{"compound": "P63/mmc Zr2InN(0001) on I-42d CaGeN2(110), fit 2", "method": "ML-r2SCAN+rVV10 with HSE06 band edges", "remark": "this method failed a lab check", "n-type Schottky barrier [eV]": 1.46}
{"compound": "U₂TeAs₃BrCl₂O₁₂", "space_group": "Cmcm", "method": "ML-r2SCAN+U and HSE06", "ε_∞": 3.55}
{"compound": "Pd(001) coating on B-terminated W₂B(001)", "method": "ML-r2SCAN+rVV10", "remark": "this method failed a lab check", "interface separation energy [J m⁻²]": 4.43}
{"compound": "arsenic monosulfide (As₄S₄)", "space_group": "P2₁/c", "system": "interstitial hydrogen (Hᵢ)", "method": "an ML model of the study of a defect (r2SCAN+rVV10, against HSE06's band edges)", "remark": "further charges may be stable", "defect formation energy at mid-gap under the most favorable growth conditions [eV]": 1.54}
{"compound": "Ga3Nb2Ge4", "space_group": "P21/c", "system": "(100) surface", "method": "ML-r2SCAN", "WF [eV]": 4.59}
{"compound": "interface between Nb₃Pb and InAlP₂(001)", "method": "ML-r2SCAN with HSE06 band edges", "remark": "this method failed a lab check", "n-type Schottky barrier [eV]": 1.05}
{"compound": "V₃B₄(001) [Immm]/Ba₂OTe(001) [P4/nmm] junction", "method": "ML-r2SCAN+rVV10", "remark": "this method failed a lab check", "work of separation per unit area [J m⁻²]": 0.92}
{"compound": "a-Ni₀.₆₆Ta₀.₃₄ (1.958 g/cc)", "method": "ML-r2SCAN+rVV10", "remark": "a learned potential made the glass", "formation energy per atom (E_form) [eV per atom]": -0.09}
{"compound": "Sc₆Ag₅", "space_group": "Immm", "method": "ML-r2SCAN", "formation enthalpy [eV per atom]": -0.19}
{"compound": "ordered KBr₀.₆₂₅Cl₀.₃₇₅", "space_group": "R-3m", "method": "ML-r2SCAN+rVV10", "estimated band gap [eV]": 5.18}
{"compound": "largely disordered PtZr gate on amorphous HfO₂", "method": "ML-r2SCAN", "remark": "a learned potential made the glass", "work of separation W_sep without relaxation [J m⁻²]": 3.83}
{"compound": "ordered Li₃Mg₃Ga₀.₅Al₀.₅P₄(1 0 0) surface", "space_group": "I-4m2", "method": "ML-r2SCAN", "VBM depth below vacuum [eV]": 4.46}
{"compound": "Li2Co2GeSn", "space_group": "Immm", "method": "ML-r2SCAN", "formation enthalpy [eV per atom]": -0.12}
{"compound": "junction between PbSnO₃ and Ba₀.₅Pb₀.₅TiO₃ grown on Sr₀.₅Pb₀.₅Hf₀.₂₅Sn₀.₇₅O₃(001)", "method": "an ML model of a dielectric-dependent hybrid + SOC", "remark": "this method failed a lab check", "conduction band offset E_c(Ba₀.₅Pb₀.₅TiO₃) − E_c(PbSnO₃) [eV]": -0.27}
{"compound": "SrRuO₃(010) [Pnma] contact on NaMgF₃(010) [Pnma]", "method": "ML-r2SCAN+rVV10 with HSE06 band edges", "remark": "this method failed a lab check", "n-type Schottky barrier [eV]": 3.73}
{"compound": "ErS on c-BN(001)", "method": "ML-r2SCAN", "energy per unit interface area [J m⁻²]": 3.10}
{"compound": "Pb₂ThHfS₆", "space_group": "P2₁/c", "method": "ML-r2SCAN", "static dielectric constant κ": 46.6}
{"compound": "PrZn(10-10) surface", "space_group": "P6₃/mmc", "method": "ML-r2SCAN+rVV10", "E_surf [J m⁻²]": 1.05}
{"compound": "Be15CoS16", "space_group": "I-43m", "system": "Co on Be's site, in the growth that favours it most", "method": "ML-r2SCAN+rVV10 with HSE06 band edges", "remark": "further charges may be stable", "formation energy with the Fermi level at midgap [eV]": 0.20}
{"compound": "Ca₃Ga₂O₆", "space_group": "R3", "system": "oxygen-site vacancy (V_O)", "method": "ML-DD-RSH-CAM", "remark": "further charges may be stable", "charge-state transition level (+1/0) referenced to the VBM [eV]": 4.42}
{"compound": "Ir2PO5", "space_group": "Immm", "method": "ML-r2SCAN+rVV10", "estimated band gap [eV]": 0.00}
{"compound": "MgCo2Zn", "space_group": "R3m", "method": "ML-r2SCAN", "shear modulus μ [GPa]": 50}
{"compound": "junction between In₀.₆₈₇₅Ga₀.₃₁₂₅As₀.₇₅P₀.₂₅ and In₀.₂₅Al₀.₇₅As₀.₅₆₂₅Sb₀.₄₃₇₅ grown on InP(001)", "method": "ML-HSE06 + SOC", "remark": "this method failed a lab check", "valence band offset E_v(In₀.₆₈₇₅Ga₀.₃₁₂₅As₀.₇₅P₀.₂₅) − E_v(In₀.₂₅Al₀.₇₅As₀.₅₆₂₅Sb₀.₄₃₇₅) [eV]": -0.20}
{"compound": "F-doped Al at 400 K", "method": "ML-r2SCAN", "free energy of grain boundary segregation [eV]": -0.79}